According to ML-DFT (r2SCAN), orthorhombic Al$_4$SiGeTe$_2$O$_{12}$ in Pca2$_1$ (T = 300 K) has a lattice thermal conductivity κ$_l$ in the absence of isotopic disorder of 8.3 W/(m K).
According to ML-r2SCAN+rVV10, amorphous Si49Ni19Zr16B16 oxide (remark: a learned potential made the glass) has a Young's modulus of 66 GPa.
At the ML-HSE06 + SOC level, the junction between Sn and Al$_{0.9375}$Ga$_{0.0625}$As$_{0.8125}$P$_{0.1875}$ grown on In$_{0.25}$Ga$_{0.75}$As(001) (remark: this method failed a lab check) shows a conduction band offset ΔE$_c$ (positive if lower in Sn) of -0.13 eV.
At the ML-DFT (r2SCAN) level, cubic Li$_6$CuH$_8$ in Fm$\bar{3}$m shows an estimated VBM–CBM gap of 0.00 eV.
According to ML-DFT (r2SCAN), orthorhombic Ti$_3$FeNi$_6$Mo$_2$Rh in Cmcm has a K$_0$ of 213 GPa.
At the ML-r2SCAN+U level, orthorhombic CaMg$_3$V$_5$O$_{14}$ in Cmmm shows an effective mass of holes of 9.4 m₀.
According to ML-DFT (PBEsol), tetragonal TiNb$_4$Te$_5$ in P4/mmm has a K$_0$ of 59 GPa.
At the ML-r2SCAN, quasi-harmonic to first order level, cubic MnNb$_7$ in Fm$\bar{3}$m shows a direction-averaged linear expansion coefficient α$_L$(300 K) computed with the r2SCAN functional of 7.4 ppm/°C.
According to an ML model of the study of a defect (r2SCAN, against HSE06's band edges, with one trapped carrier's self-interaction removed), the Co$_{Mg}$ defect in orthorhombic Mg$_2$SiO$_4$ in Imma (remark: further charges may be stable) has a ΔE$_f$ of the defect at midgap under optimal growth conditions for its formation of 0.43 eV.
At the ML-DFT (r2SCAN) level, rhombohedral LiNiSn$_2$ in R3m shows a shear elastic modulus of 32.7 GPa.
According to ML-DFT (r2SCAN), amorphous Fe$_{0.43}$Co$_{0.31}$Ti$_{0.26}$ (remark: a learned potential made the glass) has a ΔE$_{form}$ of -0.04 eV per atom.
According to an ML model of the study of a defect (r2SCAN, against HSE06's band edges), the Zn$_{i}$ defect in hexagonal AlN in P6$_3$mc (remark: further charges may be stable) has a ΔE$_f$ of the defect at midgap under optimal growth conditions for its formation of 5.62 eV.